Estimates, from a fitted model

Columns: ML-estimated bulk modulus K [GPa]; ML-estimated thermal conductivity [W/(m K)]
Cu2Zn3S4: 77, 3.02
K24Si136 (Fd-3m): 80, 15.1
Ta6NCl16: 32, 2.02
CsFeSiO4: 46, 2.89
Co3NiF9: 100, 3.89
Eu0.89Ba0.11O: 100, 1.83
In1.97Sn0.03O3.026: 180, 9.5
cubic perovskite rubidium strontium fluoride: 43, 2.33
PdHO2: 100, 8.0
EuGe3Co0.3Pd0.7: 78, 14.5
GdPd3Si0.0088B0.4312: 150, 17.1
Ce0.9Eu0.1Te: 56, 3.63
FeHF2: 45, 2.54
FeHg2C6N6: 22, 2.42
Hf2MgO5: 160, 7.1
Zn2SbFeS6: 39, 1.80